Machine-learning estimates, not calculations

formula & functional & interfacial work of separation [J m-2] \\
\hline
Zr(101̄0) (P6₃/mmc) with an Ir(100) (Fm3̄m) overlayer & estimated r2SCAN+rVV10 & 6.37 \\
Mo(100) (Im3̄m) with a BaPd(111) (Cmcm) overlayer & estimated r2SCAN+rVV10 & 2.53 \\